Rough figures, taken from calculations and perturbed at random

Si-I, substitutional Te on the Si site next to Te on the Si sublattice / approximate HSE06 / position of the +1/0 level above the VBM: 0.83 eV
4H-SiC, C vacancy paired with a single C vacancy at nearest-neighbour distance / approximate HSE06 / stabilization energy of the pair in v_C(+1) + v_C(+2) → v_C–v_C(+3): -0.11 eV
HfO2 (Pca21), Si migration by the vacancy mechanism, polar orthorhombic, on Hf's site, paired with a vacancy of Hf, charge -4 / approximate r2SCAN / rate-limiting migration barrier (along [1 0 0]): 3.43 eV
zinc-blende GaAs, nearest-neighbour configuration of As at a site normally held by Ga and the As_Ga substitutional defect / approximate HSE06 (remark: the host may rearrange around As_Ga–As_Ga(0)) / +2/0 level relative to the VBM: 0.92 eV
2H-AlN, substitutional C on the N site in the first coordination shell of the Li_Al substitutional defect / approximate HSE06 (remark: C_N–Li_Al can rearrange into a lower defect) / association energy for C_N(-1) + Li_Al(-2) → C_N–Li_Al(-3): -1.5 eV
cubic Y2O3 (Ia-3), nearest-neighbour configuration of a single Al atom replacing Y and one Ge atom in place of a host Y atom / approximate HSE06 (remark: some electrons of Al_Y–Ge_Y(-3) may be the host's own) / transition level above valence band (-1/-3): 5.04 eV
α-Al2O3, complex of a Ga atom occupying an Al site and substitutional Mg on the Al sublattice / approximate HSE06 / binding energy in the neutral charge state: -0.3 eV
crystalline InGaZnO4, with Ga and Zn ordered in rows, diffusing Al interstitials carrying total charge +3 / approximate HSE06 (remark: r2SCAN's barrier changed by +0.46 eV from the smaller supercell to the larger, so it may not be converged in the cell's size; In r2SCAN a form with the displaced host atom further from the guest, or the host further rearranged, lies up to 0.2 eV below the lowest compact form) / migration barrier (along [0 1 0]): 2 eV
zinc-blende SiGe, vacancy on the germanium site, an ordered alloy / approximate HSE06 (remark: v_Ge(0) can rearrange into a lower defect; v_Ge(-1) can rearrange into a lower defect) / transition level above valence band (0/-1): 0.25 eV
Hf0.5Zr0.5O2 in hafnia's polar orthorhombic form, with Hf and Zr in alternate (001) planes, nearest-neighbour pair of C on the O sublattice and C on the O sublattice / approximate HSE06 (remark: the host may rearrange around C_O–C_O(+8); C_O–C_O(+8) may not be converged; the host may rearrange around C_O–C_O(+6); C_O–C_O(+6) may not be converged; a level of C_O–C_O may be missing) / (+8/+6) level measured from the valence band maximum: 0.99 eV
β-Ga2O3 (C2/m), complex of a Li atom occupying a Ga site and an extra, interstitial H atom / approximate HSE06 / ε(+1/0) − E_V: 1.26 eV
TiO2, vacancy-mediated Ge_Ti (V_Ti partner) with charge -4, anatase / approximate r2SCAN (remark: The r2SCAN search in 96 sites also met a path whose top is at only about 2.0 eV) / migration barrier (within the (1 0 -1) plane): 2.46 eV
GeO2 (P3121), +2 state of interstitial Pd, α-quartz / approximate HSE06 / activation energy for migration (along [0 0 1]): 0.76 eV
α-quartz SiO2, substitutional P on the Si sublattice paired with a H atom at an interstitial site / approximate HSE06 (remark: the host may rearrange around P_Si–H_i(-2)) / binding energy at E_F = the conduction band's bottom: 0.01 eV
bixbyite In2O3, complex of molybdenum in place of one indium atom and a silicon atom occupying an indium site / approximate HSE06 / binding energy of the complex formed via Mo_In(+1) + Si_In(+1) → Mo_In–Si_In(+2): -0.01 eV
monoclinic ZrO2 (P21/c), one Sc atom in place of a host Zr atom next to substitutional Al on the Zr site / approximate HSE06 (remark: the host may rearrange around Al_Zr–Sc_Zr(0)) / binding energy, neutral complex from neutral partners: 0.82 eV
wurtzite GaN (P63mc), nearest-neighbor pair of Fe at a Ga site and F at a N site / approximate HSE06 / defect-pair binding energy for F_N(+2) + Fe_Ga(-1) → F_N–Fe_Ga(+1): 1.92 eV
LaAlO3 (R-3c), mobile interstitial Mg carrying total charge +2, rhombohedral / approximate r2SCAN (remark: 2 of the search's elastic bands or relaxations gave no result, which could hide a lower path) / diffusion barrier (in all three dimensions): 0.63 eV
ZnS, Cu_Zn-V_Zn pair in charge state -2, zinc-blende, unpaired electrons: 1 / approximate r2SCAN / energy barrier for diffusion (excluding formation) (in all three dimensions): 1.14 eV
periclase (MgO), Li at a site normally held by Mg directly beside the Li_Mg substitutional defect / approximate HSE06 / ε(-1/-2) referenced to the valence band edge: 0.93 eV
cassiterite (SnO2), In_Sn-Nb_Sn complex / approximate HSE06 / binding energy (positive if they attract) (between neutral defects): 2.83 eV